Surrogate-model predictions

cubic RbAu(110)/cubic InP(110) interface | ML-r²SCAN+rVV10 | interface separation energy 0.7 J/m²
Pm-3m ScRh3(110) on R3c BiAlO3(11-20) | ML-r²SCAN+rVV10 (remark: this method failed a lab check: work of separation) | interface separation energy 3.1 J/m²
cubic MgAu(110)/hexagonal FeSn(0001) interface | ML-r²SCAN+rVV10 | interface separation energy 2.3 J/m²
monoclinic Ga$_2$Se$_3$(010)/orthorhombic MoO$_3$(100) interface | ML-r²SCAN+rVV10 | interface separation energy 0.3 J/m²
P4/mmm NbIr(110) on I-4 ZnIn2Se4(100) | ML-r²SCAN+rVV10 (remark: this method failed a lab check: work of separation) | interface separation energy 2 J/m²
P63/mmc Re(0001) on Pm-3m MgAu(111) | ML-r²SCAN+rVV10 | interface separation energy 2.6 J/m²
fcc Cu(111)/pyrite-type PdAs$_2$(110) interface | ML-r²SCAN+rVV10 | interface separation energy 1.9 J/m²
hexagonal NiAs(10$\bar{1}$1)/cubic LaN(100) interface | ML-r²SCAN+rVV10 (remark: this method failed a lab check: work of separation) | interface separation energy 2.4 J/m²